Estimates for ideal, clean interfaces

hexagonal YbSi2(11-21) grown on hexagonal YGa2(0001) by estimated r²SCAN+rVV10 -> W_sep 2.37 J/m^2